{"formula": "Bi3 F1 O4", "sg": "C2", "case": "at 300 kelvin", "xc": "ML-r²SCAN", "LTC along the c-axis [W/m·K]": 0.97}
{"formula": "ordered Mg1.5Cd0.5CuO3", "sg": "P-1", "case": "at 300 kelvin", "xc": "ML-r²SCAN", "LTC along the c-axis [W/m·K]": 7.2}
{"formula": "Al2 Hg1 K6 Se4 Te9", "sg": "I-4", "case": "at 300 kelvin", "xc": "ML-r²SCAN+rVV10", "LTC along the c-axis [W/m·K]": 0.36}
{"formula": "H3 Tl1", "sg": "Pnma", "case": "at 300 kelvin", "xc": "ML-r²SCAN", "LTC along the c-axis [W/m·K]": 1.08}
{"formula": "In4 O16 Sb3 Ta1", "sg": "Pnc2", "case": "at 300 kelvin", "xc": "ML-r²SCAN", "LTC along the c-axis [W/m·K]": 11.6}
{"formula": "YBiS3", "sg": "P21/m", "case": "at 300 K", "xc": "ML-r²SCAN+rVV10", "LTC along the c-axis [W/m·K]": 1.60}
{"formula": "Cu1 Ga1 Mn2 Se4", "sg": "I-42m", "case": "at 300 kelvin", "xc": "ML-r²SCAN+rVV10", "LTC along the c-axis [W/m·K]": 5.7}
{"formula": "CuCaF4", "sg": "C2/c", "case": "at 300 K", "xc": "ML-r²SCAN", "LTC along the c-axis [W/m·K]": 3.54}
{"formula": "BaB2O4", "sg": "Pbcn", "case": "at 300 K", "xc": "ML-r²SCAN", "LTC along the c-axis [W/m·K]": 1.67}
{"formula": "Hf3 Mn8 S24 Sn1 Zr4", "sg": "R3", "case": "at 300 kelvin", "xc": "ML-r²SCAN", "LTC along the c-axis [W/m·K]": 1.65}
{"formula": "Cs2La2Cd2SO6", "sg": "Cm", "case": "at 300 K", "xc": "ML-r²SCAN+rVV10", "LTC along the c-axis [W/m·K]": 1.31}
{"formula": "Ca2 N2 Sr1", "sg": "P-3m1", "case": "at 300 kelvin", "xc": "ML-r²SCAN", "LTC along the c-axis [W/m·K]": 2.82}
{"formula": "Cs3 Fe1 Mn2 Sn3 Ta1", "sg": "P-1", "case": "at 300 kelvin", "xc": "ML-r²SCAN+U", "LTC along the c-axis [W/m·K]": 0.62}
{"formula": "SrCdS2", "sg": "Pnma", "case": "at 300 K", "xc": "ML-r²SCAN", "LTC along the c-axis [W/m·K]": 0.90}
{"formula": "KTbS2", "sg": "R-3m", "case": "at 300 K", "xc": "ML-r²SCAN+rVV10", "LTC along the c-axis [W/m·K]": 2.94}
{"formula": "apatite-type barium bromophosphate", "case": "at 300 kelvin", "xc": "ML-r²SCAN", "LTC along the c-axis [W/m·K]": 1.23}
{"formula": "YBi2O4I", "sg": "P4/mmm", "case": "at 300 K", "xc": "ML-r²SCAN", "LTC along the c-axis [W/m·K]": 1.37}
{"formula": "La2 O2 Sr1 Te2", "sg": "Cmcm", "case": "at 300 kelvin", "xc": "ML-r²SCAN+rVV10", "LTC along the c-axis [W/m·K]": 1.93}
{"formula": "Co1 Cr3 Li4 O8", "sg": "P2/m", "case": "at 300 kelvin", "xc": "ML-r²SCAN+U", "LTC along the c-axis [W/m·K]": 7.6}
{"formula": "strontium metaantimonate", "sg": "P-31m", "case": "at 300 kelvin", "xc": "ML-r²SCAN", "LTC along the c-axis [W/m·K]": 5.0}
{"formula": "Cd4BeS5", "sg": "R3m", "case": "at 300 K", "xc": "ML-r²SCAN", "LTC along the c-axis [W/m·K]": 5.0}
{"formula": "As1 Gd1 S1", "sg": "Pnma", "case": "at 300 kelvin", "xc": "ML-r²SCAN", "LTC along the c-axis [W/m·K]": 4.2}
{"formula": "As2 Mn2 O8 Sr1", "sg": "I41cd", "case": "at 300 kelvin", "xc": "ML-r²SCAN+U", "LTC along the c-axis [W/m·K]": 1.10}
{"formula": "Mo1 O6 Sn3", "sg": "P21", "case": "at 300 kelvin", "xc": "ML-r²SCAN", "LTC along the c-axis [W/m·K]": 1.31}